Calculated results with some random noise added

1. β-Ga2O3, calcium substituting for gallium paired with a gallium interstitial: approximate HSE06 binding energy when E_F lies at the host's own trapped hole's level 1.1 eV
2. monoclinic HfO2, Zr on Hf's site next to a vacancy of O: approximate HSE06 binding energy (attraction positive) for Zr_Hf(0) + v_O(+2) → Zr_Hf–v_O(+2) 0.33 eV
3. bixbyite Y2O3, Ca on the Y sublattice adjacent to one Zr atom in place of a host Y atom: approximate HSE06 binding energy (positive if they attract) (Ca_Y(0) + Zr_Y(+1) → Ca_Y–Zr_Y(+1)) 0.7 eV
4. bixbyite In2O3, complex of a Ti_In substitution and the oxygen vacancy: approximate HSE06 complex binding energy with E_F at mid-gap -0.69 eV
5. 2H-WSe2 (P63/mmc), complex of phosphorus in place of one selenium atom and a phosphorus atom occupying a selenium site: approximate HSE06 (remark: P_Se–P_Se(-2) has its parts in two layers) energy lowering upon pairing, P_Se(-1) + P_Se(-1) → P_Se–P_Se(-2) -0.97 eV
6. α-quartz SiO2 (P3221), Ge on the Si sublattice and Hf occupying one Si site on neighbouring sites: approximate HSE06 binding energy (positive if they attract) (Fermi level at the conduction band's bottom) -0.06 eV
7. 4H-SiC, vanadium on the Si site adjacent to Ga on the Si site: approximate hybrid DFT (HSE06) pair binding energy (energy released on pairing) for neutral pair from neutral constituents 1.48 eV
8. corundum (Al2O3), Ca atom occupying an Al site paired with a Zr_Al substitution: approximate HSE06 binding energy (positive if they attract) (Ca_Al(+1) + Zr_Al(+1) → Ca_Al–Zr_Al(+2)) 0.35 eV
9. sinoite (Si2N2O), nearest-neighbour configuration of one H atom in an interstitial position and H at an interstitial site: approximate HSE06 fixed-charge binding energy for H_i(+1) + H_i(+1) → H_i–H_i(+2) -0.9 eV
10. silicon, Te_Si substitution next to a F_i interstitial: approximate HSE06 binding energy (Fermi level at the conduction band's bottom) 1.15 eV
11. wurtzite AlN, substitutional Ge on the Al site and S substituting for N on neighbouring sites: approximate HSE06 binding energy for Ge_Al(-1) + S_N(+1) → Ge_Al–S_N(0) 0.64 eV
12. bixbyite Sc2O3, vacant Sc site and Mg substituting for Sc side by side: approximate HSE06 (remark: the host may rearrange around v_Sc(+1)) binding energy (attraction positive) for Mg_Sc(-1) + v_Sc(+1) → Mg_Sc–v_Sc(0) 0.65 eV
13. cuprite (Cu2O), Zn_Cu substitutional defect directly beside a single Cu vacancy: approximate HSE06 (remark: the host may rearrange around v_Cu(0)) binding energy for E_F pinned at the valence band's top 1.14 eV
14. bulk 2H-MoS2, W on Mo's site next to a vacancy of S: approximate HSE06 binding energy at E_F = the conduction band's bottom -0.53 eV
15. diamond-cubic Ge (Fd-3m), substitutional Bi on the Ge sublattice paired with a vacancy on the Ge site: approximate HSE06 binding energy with the Fermi level at mid-gap 1.38 eV
16. wurtzite ZnO (P63mc), complex of an Ag atom occupying a Zn site and interstitial Li: approximate HSE06 binding energy with the Fermi level at mid-gap 0.65 eV
17. HfZrO4 (Pc), Mg at a Hf site next to Ti on the Hf site, an ordered alloy: approximate HSE06 binding energy for E_F pinned at mid-gap 0.2 eV
18. quartz-type GeO2, Hf_Ge-Si_Ge pair: approximate HSE06 binding energy in the neutral charge state 0.15 eV
19. SiGe, ordered as zinc blende (the real alloy is random), As on Si's site next to Sb on Si's site: approximate HSE06 fixed-charge binding energy for As_Si(+1) + Sb_Si(+1) → As_Si–Sb_Si(+2) -0.23 eV
20. hexagonal La2O3, Si_La-Zr_La complex: approximate HSE06 (remark: the host may rearrange around Si_La–Zr_La(+3)) energy gain upon Si_La(+1) + Zr_La(+1) + h⁺ → Si_La–Zr_La(+3) 0.93 eV
21. rhombohedral perovskite LaAlO3, interstitial H atom immediately neighbouring Ca at a site normally held by La: approximate HSE06 association energy for Ca_La(-1) + H_i(+1) → Ca_La–H_i(0) 0.23 eV
22. wurtzite GaN, Mg replacing a Ga atom paired with a P atom occupying a N site: approximate HSE06 (remark: Mg_Ga–P_N can rearrange into a lower defect) binding energy (positive if they attract) (Mg_Ga(-1) + P_N(+1) → Mg_Ga–P_N(0)) 0.69 eV
23. cubic BN, complex of a C_B substitution and an O_N substitution: approximate HSE06 binding energy of the complex formed via C_B(-1) + O_N(+1) → C_B–O_N(0) 2.49 eV
24. zinc-blende GaAs, B atom occupying a Ga site paired with Mg replacing a Ga atom: approximate HSE06 binding energy (Fermi level at the valence band's top) 0.14 eV